Surrogate-model predictions (not first-principles results):

- Cu₃LaSn₂ in Immm: ML-DFT (r2SCAN) imaginary part of the interband dielectric function at 2 eV 19.8
- Nb₁₂MoSn₃ in Pmmm: ML-DFT (r2SCAN) imaginary part of the interband dielectric function at 2 eV 27.5